compound	space group	case	theory	surface energy [J/m2]
Mn4Cr4BiTeMo2As12	Cm, #8	(20-1) surface	ML-r2SCAN meta-GGA	0.72